Estimated by a model fitted to DFT

{"formula": "α-Al2O3", "case": "B_Al-La_Al pair", "xc": "estimated HSE06", "binding energy (positive if they attract) (between neutral defects) [eV]": 0.63}
{"formula": "monoclinic HfO2", "case": "F_O-Nb_Hf complex", "xc": "estimated HSE06", "binding energy of the pair in charge state -2 [eV]": 0.27}